| Crystal | Symmetry | Theory | Plasma frequency [eV] |
|---|---|---|---|
| NiPdGe | Cmcm | ML-r2SCAN | 4.5 |
| Ti7Zn5 | R-3c, rhombohedral | ML-r2SCAN | 2.0 |
| WTaZr | Imma, orthorhombic | ML-r2SCAN | 4.3 |
| TaTi3Sr4O12 | Im-3m, cubic | ML-r2SCAN+U | 2.3 |
| AgPd6Ti | P4/mmm, tetragonal | ML-r2SCAN | 4.3 |
| Pt4Co4ScY3 | Im-3, cubic | ML-r2SCAN | 2.3 |
| PdSr2Ge3 | Fmmm, orthorhombic | ML-r2SCAN | 3.0 |
| RhCoTiGe | P-6, hexagonal | ML-r2SCAN | 1.3 |
| SnPd9 | C2/m, monoclinic | ML-r2SCAN | 4.3 |
| Sc2WRuC3 | Cm | ML-r2SCAN | 3.2 |
| Zn4Cu4Zr3 | Immm, orthorhombic | ML-r2SCAN | 4.1 |
| FeCuZn3 | P21/m | ML-r2SCAN | 4.3 |
| InGd | P4/mmm, tetragonal | ML-r2SCAN | 3.7 |
| Ga2Ni2ScY | P-3m1, trigonal | ML-r2SCAN | 4.5 |
| Ga4Co3VLa2 | P-4m2, tetragonal | ML-r2SCAN | 2.0 |
| Al2FeGeIr5 | P-3m1 | ML-r2SCAN | 3.8 |
| Bi2Pt3S2 | C2/m, monoclinic | ML-r2SCAN | 3.4 |
| Ga3MgY3Si2 | P-62m, hexagonal | ML-r2SCAN | 2.9 |
| ScCo3Ru3In4 | P-6m2 | ML-r2SCAN | 2.7 |
| SnZrSe4 | Pmn2_1, orthorhombic | ML-r2SCAN+rVV10 | 0.8 |
| Co6Al3Sc5Y10 | Pmma, orthorhombic | ML-r2SCAN | 1.4 |
| Fe3As | R-3m, rhombohedral | ML-r2SCAN | 4.5 |
| Te2TaZn9 | P4/mmm | ML-r2SCAN | 4.3 |
| Bi2Au6Ba | Immm, orthorhombic | ML-r2SCAN | 3.9 |
| In2Au6La | Immm, orthorhombic | ML-r2SCAN | 4.5 |
| Ir3Mg | Pmmm, orthorhombic | ML-r2SCAN | 6.2 |
| PtCu4Nb2Hf3 | Pc, monoclinic | ML-r2SCAN | 2.9 |
| CoNiRh4Ga2 | P4/mmm | ML-r2SCAN | 4.1 |
| CuRhY2 | Pnna, orthorhombic | ML-r2SCAN | 3.4 |
| Pt2Ni9Ge | P4/mmm, tetragonal | ML-r2SCAN | 4.6 |
| BaZnSi | P4/nmm | ML-r2SCAN | 2.0 |
| PdFeZr2 | P4/mmm, tetragonal | ML-r2SCAN | 4.6 |